Neural-network predictions for real and hypothetical materials.

[ML-HSE06+SOC] AlAs0.3125Sb0.6875/Al0.8125Ga0.1875Sb on InP(001) (remark: this method failed a lab check): electron barrier from the first layer into the second = 0.0 eV
[ML-r2SCAN meta-GGA] BP(110)/La5Si3 interface: interface energy = 0.0 J/m²
[ML-r2SCAN meta-GGA] a-SiO2/a-HfO2 interface with P–Mo oxide interlayer (cation ratio 50:50) (remark: a learned potential made the glass; this method failed a lab check; the HfO2 is largely crystalline): threshold shift = -0.36 V
[ML-r2SCAN meta-GGA] Ru (P6_3/mmc), dilute Sb impurity: heat of solution from its element = 1.0 eV
[ML-r2SCAN meta-GGA] melt-quenched amorphous Si0.6La0.36Ti0.04O1.301N0.346 (remark: a learned potential made the glass): predicted gap with tail states = 3.0 eV
[ML-r2SCAN+U] NiTeF6 (R-3), calculated at 300 K: isotopically pure lattice thermal conductivity = 2.6 W/(m K)
[ML-r2SCAN+rVV10] MgCl(OH) in bilayer form (remark: this method failed a lab check): work of separation = 0.38 J/m²
[ML-r2SCAN with HSE06's shift] amorphous Al63Zn19Ba11Lu7 oxide (remark: a learned potential made the glass; this method failed a lab check): predicted Tauc gap = 4.6 eV